Crystal & Symmetry & Functional & Predicted band gap [eV] \\
\hline
Ca3AgGe3 & Cmcm & ML-r2SCAN & 0.00 \\